Output of a DFT surrogate for possibly hypothetical materials:

formula & symmetry & theory & predicted band gap [eV] \\
\hline
rhombohedral AgIn₃Te₅ & #146 & ML-HSE06+D3 & 1.33 \\